Crystal & Space group & Functional & Result \\
\hline
HfScCr2Pt10W8 & Pm & ML-r²SCAN & spin polarisation of current -5 % \\
Cs2WOF5 & I4mm & ML-r2SCAN+U+rVV10 & electron mass (along c) 9.0 m_e \\